Estimated by a model fitted to DFT

| crystal | case | theory | result |
|---|---|---|---|
| wurtzite GaN | Ba on Ga's site next to a vacancy of Ga | ML-estimated HSE06 | neutral binding energy 2.88 eV |
| In0.5Ga0.5As, with In and Ga in alternate (001) planes (the real alloy is mostly random) | C on Ga's site next to W on In's site | ML-predicted HSE06 | energy lowering upon pairing, C_Ga(+1) + W_In(+2) → C_Ga–W_In(+3) -0.36 eV |